Estimates, from a fitted model

# ML-estimated θ_D [K]; ML-estimated Vickers hardness [HV]; ML-estimated enthalpy of formation ΔH_f [eV/atom]
SnAs2Se3O3 = 189 153 -0.80
Cu6In0.2Si4.8 = 405 794 -0.06
hexagonal KPSn (P63mc) = 260 255 -0.45
VTiEr = 235 236 0.00
ScSiPt = 312 842 -1.2
Sr0.25Eu0.75Cr2As2 = 258 400 -0.66
cubic SnZrSb (F-43m) = 299 433 -0.67
AgLiP3 = 339 419 -0.31
Ru2Eu = 216 325 -0.13
Gd2InPt = 194 288 -0.9
Ru2KAs2 = 226 411 -0.45
NiYAsO = 308 536 -2.0
Eu0.1Gd0.9Ga2 = 283 357 -0.67
LuV6Sn5.95Si0.05 = 396 552 -0.27
NiCdGe = 288 437 -0.17
NbAs1.9Ge0.1 = 416 850 -0.57